Estimates from a network trained on simulations for real and hypothetical materials (not simulated directly).

ML-r2SCAN with HSE06 band edges run on PtCoO2/ZnO(000-1) metal-semiconductor junction (remark: this method failed a lab check) finished: Schottky barrier height for electrons = 1.86 eV
ML-r2SCAN meta-GGA run on LiAlSn2(BO3)4 [R-3] finished: shear modulus = 77 GPa
ML-r2SCAN+rVV10 with HSE06 band edges run on Os(0001) on a BaF2(111) substrate finished: Schottky barrier height for electrons = 3.66 eV
ML-r2SCAN meta-GGA run on amorphous SiO2/HfO2 interface modified by an oxide layer of 50 at.% Ce and 50 at.% Li on a cation basis (remark: a learned potential made the glass; this method failed a lab check; the HfO2 is largely crystalline) finished: threshold-voltage change (ΔVTH) = -0.726 V
ML-r2SCAN meta-GGA run on Y2Pd14B5 [I41/amd] finished: B0 = 180 GPa
ML-r2SCAN meta-GGA run on Co3Tl on amorphous ZrO2 (remark: a learned potential made the glass; this method failed a lab check) finished: effective work function = 4.17 eV
ML-r2SCAN meta-GGA run on Al2B5 [P21/m] (remark: without LO-TO splitting) finished: highest-frequency Γ mode without LO–TO splitting = 1091 cm⁻¹
ML-HSE06 hybrid DFT run on CaBe4O5 [I4/m] finished: estimated E_gap = 6.49 eV